Estimated by a model fitted to DFT

Ag on Si's site next to interstitial Fe in diamond cubic Si (Fd-3m) was studied in ML-hybrid DFT (HSE06), where its binding energy (positive if they attract) (Ag_Si(-1) + Fe_i(0) → Ag_Si–Fe_i(-1)) equals 1.15 eV.